| crystal | symmetry | theory | result |
|---|---|---|---|
| SrAgSbSe3 | P2_1/m, no. 11 | ML-r2SCAN+rVV10 | compression modulus 44.6 GPa |
| CaBiScTiO6 (110) | Pmc2_1, no. 26 | ML-r2SCAN+U | valence band maximum below the vacuum level 5.78 eV |